The accepted ML-estimated heat of formation of YAu3 (Pnma) is -0.65 eV/atom.

The accepted ML-estimated static relative permittivity of Yb2CaS4 is 13.

The accepted ML-estimated a lattice parameter of Ga0.714Pd0.0767Pt0.7753Au0.434 (space group Pm-3m) is 2.959 Å.

The accepted ML-estimated band gap of Ba₅Si₇.₈₄Ge₀.₁₆O₂₁ is 6.28 electron volts.